Estimated by a model fitted to DFT

{"formula": "wurtzite ZnO", "case": "Cr(i)–Cu(Zn) center", "xc": "surrogate HSE06 hybrid DFT", "E_b (> 0 is attractive) for (Cu(Zn)-Cr(i))^{0} from Cu(Zn)^{0} + Cr(i)^{0} [eV]": 1.14}
{"formula": "α-quartz SiO2", "sg": "No. 154", "case": "v(O)–Sr(Si) center", "xc": "estimated HSE06 hybrid DFT", "E_b (> 0 is attractive) for (Sr(Si)-v(O))^{-2} from Sr(Si)^{-2} + v(O)^{0} [eV]": 1.27}
{"formula": "theta-Al2O3", "sg": "C2/m", "case": "Ga on Al's site next to Sn on Al's site", "xc": "surrogate HSE06 hybrid DFT", "E_b (> 0 is attractive) for neutral pair from neutral constituents [eV]": -0.01}
{"formula": "monoclinic ZrO2", "sg": "No. 14", "case": "Ni(i)–Y(Zr) center", "xc": "surrogate HSE06 hybrid DFT", "E_b (> 0 is attractive) for (Y(Zr)-Ni(i))^{-2} from Y(Zr)^{-1} + Ni(i)^{-1} [eV]": 0.09}
{"formula": "monoclinic HfO2", "case": "Fe(i)–Nb(Hf) center", "xc": "ML-estimated HSE06 hybrid DFT", "E_b (> 0 is attractive) for (Nb(Hf)-Fe(i))^{+4} from Nb(Hf)^{+1} + Fe(i)^{+3} [eV]": -0.56}
{"formula": "4H-SiC", "sg": "P63mc", "case": "Al on C's site next to interstitial Li", "xc": "ML-predicted HSE06 hybrid DFT", "E_b (> 0 is attractive) for neutral pair from neutral constituents [eV]": 2.87}
{"formula": "ordered Hf0.5Zr0.5O2", "sg": "No. 7", "case": "Zn(Hf)–Lu(Zr) center, ordered alloy structure", "xc": "estimated HSE06 hybrid DFT", "E_b (> 0 is attractive) for (Lu(Zr)-Zn(Hf))^{-1} from Lu(Zr)^{-1} + Zn(Hf)^{0} [eV]": 0.57}
{"formula": "bixbyite In2O3", "sg": "No. 206", "case": "Ge(In)–Ge(In) center", "xc": "ML-HSE06 hybrid DFT", "E_b (> 0 is attractive) for Fermi level at the host's own trapped hole's level [eV]": -0.3}
{"formula": "InGaZnO4", "sg": "No. 10", "case": "N(O)–Ag(In) center, ordered alloy structure", "xc": "estimated HSE06 hybrid DFT", "E_b (> 0 is attractive) for (Ag(In)-N(O))^{+1} from Ag(In)^{-1} + N(O)^{+2} [eV]": 2.77}
{"formula": "Si-I", "case": "O(Si)–Al(Si) center", "xc": "estimated HSE06 hybrid DFT", "E_b (> 0 is attractive) for neutral pair from neutral constituents [eV]": 2.31}
{"formula": "wurtzite GaN", "sg": "P63mc", "case": "interstitial Co next to interstitial N", "xc": "surrogate HSE06 hybrid DFT", "E_b (> 0 is attractive) for (Co(i)-N(i))^{0} from Co(i)^{+1} + N(i)^{-1} [eV]": 1.57}
{"formula": "wurtzite AlN", "case": "H(i)–Nb(Al) center", "xc": "ML-HSE06 hybrid DFT", "E_b (> 0 is attractive) for neutral pair from neutral constituents [eV]": 3.01}